Surrogate-model predictions

R-3 CaSnO3(01-12) on Fd-3m ZnAl2O4(100) by ML-estimated r²SCAN+rVV10 => work of separation 2.7 J/m²